Properties predicted by machine learning (not first-principles results).

Task: estimate the ML-r2SCAN+rVV10 result for bilayer SiIr2S6 (remark: this method failed a lab check).
Answer: work of separation W_sep 0.376 J m⁻²

Q: What does ML-r2SCAN with HSE06 band edges give for a FeB4/4H-SiC(0001) Schottky junction (remark: this method failed a lab check)?
A: The electron injection barrier is 0.71 eV.

Task: estimate the ML-r2SCAN+rVV10 result for Tl3Y3HfS8 (R-3m).
Answer: electron effective mass m* 0.74 m_0

Task: estimate the ML model of a learned potential result for melt-quenched amorphous Se45As30Si19Ge6.
Answer: dens. 3.70 g/cm³

Q: What does ML-HSE06 give for melt-quenched amorphous S61Sb27Ge12 (remark: a learned potential made the glass)?
A: The predicted energy gap excluding band tails is 2.63 eV.

Q: What does ML-r²SCAN give for Ba2Bi2Cu2Sn2O11 (P21/m)?
A: The electron effective mass m* is 4.7 m_0.

Q: What does ML-r²SCAN give for melt-quenched amorphous MgO-SiO2-TiO2 (molar ratio 43:31:26) (remark: a learned potential made the glass)?
A: The formation energy per atom (ΔE_f) is -2.98 eV atom⁻¹.

Q: What does ML-r²SCAN give for Pt3Zn on CdS(000-1)?
A: The interfacial energy γ is 0.84 J m⁻².

Q: What does ML-r²SCAN give for the (20-21) surface of MnRhCu (P-62m, No. 189)?
A: The electron work function is 4.48 eV.

Task: estimate the ML-HSE06 + spin-orbit coupling result for a SiGe (40.625% Ge)/GaPSb (62.5% Sb) heterostructure grown on AlAs(001) (remark: this method failed a lab check).
Answer: VBO (Si0.59375Ge0.40625 relative to GaP0.375Sb0.625) -0.44 eV

Task: estimate the ML-HSE06 + spin-orbit coupling result for an In0.0625Al0.5Ga0.4375As/Hg0.5Zn0.375Cd0.125Se heterostructure grown on InP(001) (remark: this method failed a lab check).
Answer: CBO (Hg0.5Zn0.375Cd0.125Se relative to In0.0625Al0.5Ga0.4375As) -1.09 eV

Q: What does ML-r2SCAN+rVV10 give for amorphous Y49Ge33Sn18 oxide (remark: a learned potential made the glass)?
A: The dens. is 5.28 g/cm³.

Q: What does ML-r2SCAN+rVV10 give for melt-quenched amorphous Si0.84Sr0.16O1.43N0.27 (remark: a learned potential made the glass)?
A: The dens. is 2.80 g/cm³.

Q: What does ML-r2SCAN with HSE06 band edges give for CaSi on H-terminated diamond(001) (remark: this method failed a lab check)?
A: The electron injection barrier is 3.25 eV.

Q: What does ML-r²SCAN give for a NiSb2/AlN(0001) Schottky junction?
A: The interfacial energy γ is 2.13 J m⁻².

Task: estimate the ML-HSE06 result for CsBS3O11 (P21/c).
Answer: predicted energy band gap 7.94 eV